Estimates from a network trained on simulations (not simulated directly):

When YZrOxNy glass (Y:Zr = 71:29, O:N = 95:5) is calculated with ML-r2SCAN+rVV10 (remark: a learned potential made the glass), the formation energy is -3.67 eV/atom.
We ran ML-r2SCAN+rVV10 on Tb2Al3Cu3Si3Bi2Se18 (P1, triclinic) and found that its bulk modulus is 40.6 GPa.
When Tb_Sb in lithium thioantimonite (Li3SbS3) (Pna21, orthorhombic) is calculated with ML-HSE06 (remark: further charges may be stable; 4f levels left out), the transition level above valence band (+1/0) is 0.50 eV.
When bilayer GeAs2 is calculated with ML-r2SCAN+rVV10 (remark: this method failed a lab check), the work of separation is 0.319 J/m².
We ran ML-r2SCAN+rVV10 with HSE06 band edges on I4/mmm Pt2Si(100) on P-3m1 SnS2(0001) (remark: this method failed a lab check) and found that its electron barrier is 0.40 eV.
We ran ML-r2SCAN+rVV10 on Sc3Zr5As6P4Se2 (P-42m, tetragonal) and found that its bulk modulus is 116 GPa.
When the (01-18) surface of CsMgH3 (R-3m) is calculated with ML-r²SCAN, the surface energy is 0.30 J/m2.
When Hg2Cd3Mg12Se17 (Pna21, orthorhombic) (at 300 K) is calculated with ML-r²SCAN, the isotopically pure lattice thermal conductivity is 1.96 W/(m K).